Q: What does an ML model of the study of a defect (r2SCAN, against HSE06's band edges) give for a Mn_Sc center in scandium(III) selenide (Sc2Se3) [Fddd] (remark: further charges may be stable)?
A: The ΔEf of the defect at midgap under optimal growth conditions for its formation is 0.21 eV.

Task: estimate the ML-r2SCAN result for Zr5Ge3 on an AlGaN2(10-10) substrate.
Answer: interfacial energy per unit area (γ_int) 0.75 J/m2

Task: estimate the ML-r2SCAN with HSE06's shift result for amorphous Si53Al26Ca21 oxynitride with 50% N (remark: a learned potential made the glass; this method failed a lab check).
Answer: estimated Tauc gap 4.97 eV

Task: estimate the ML-r2SCAN+rVV10 with HSE06 band edges result for a Ta2C(10-10) (P-3m1) contact to AgGaTe2(101) (I-42d) (remark: this method failed a lab check).
Answer: ΦBn 0.53 eV

Q: What does ML-r2SCAN give for Sb3Mg/amorphous ZrO2 (remark: a learned potential made the glass; this method failed a lab check)?
A: The eWF is 3.92 eV.

Q: What does ML-r2SCAN+rVV10 with HSE06 band edges give for I41/a SrWO4(001) on Fm-3m RbI(100)?
A: The VBO (SrWO4 − RbI) is -1.74 eV.

Q: What does ML-r2SCAN give for Mg5Ge3 [C222]?
A: The average linear thermal expansion coefficient at 300 K is 17.2 10⁻⁶/K.

Q: What does ML-r2SCAN and HSE06 give for CaAlSn3GeBi3Te8 [P-1]?
A: The ε(0) is 85.

Task: estimate the ML-HSE06 with spin–orbit coupling result for the In0.0625Al0.4375Ga0.5N/Al0.9375Ga0.0625N interface, strained to GaN (0001) (remark: this method failed a lab check).
Answer: CBO (Al0.9375Ga0.0625N − In0.0625Al0.4375Ga0.5N) 0.94 eV

Q: What does ML-r2SCAN give for the a-SiO2/a-HfO2 interface with GdO_x interlayer (Gd dose 10.9×10¹⁴ cm⁻²) (remark: a learned potential made the glass; this method failed a lab check; the HfO2 is largely crystalline)?
A: The threshold voltage shift is -0.446 V.

Q: What does ML-r2SCAN give for carbon in aluminum at 900 K?
A: The segregation free energy at grain boundaries (ΔF_seg) is -0.45 eV.

Q: What does ML-r2SCAN+rVV10 give for Fm-3m NaCl(110) on Fm-3m GeTe(110) (remark: this method failed a lab check)?
A: The work of separation W_sep is 0.30 J/m2.

Q: What does ML-r2SCAN with HSE06 band edges give for a Va_Gd center in ordered K1.5Li1.5GdP2O8 [C2/c] (in the growth that favours it most) (remark: further charges may be stable)?
A: The formation energy with the Fermi level at midgap is 0.32 eV.

Q: What does ML-r2SCAN give for Sr2Y2Cu2SiSe2S6 [Cmcm] (remark: without LO-TO splitting)?
A: The highest-frequency Γ mode without LO–TO splitting is 520 cm-1.

Task: estimate the ML-r2SCAN result for AgSi [Pmmn].
Answer: enthalpy of formation 0.21 eV/atom

Task: estimate the ML-r2SCAN+U result for a (121) slab of scandium aluminate (ScAlO3) [Pnma].
Answer: surface energy γ 1.70 J/m2